Task: estimate the ML-r2SCAN+rVV10 result for SrGa₂(CO₃)₂(OH)₄·4H₂O (P1̄).
Answer: predicted band gap E_g 5.11 eV